Neural-network predictions for known or invented materials (not first-principles results)

[ML-DFT-r2SCAN] Sr2SnGeN4 [Pc]: shear elastic modulus = 43.4 GPa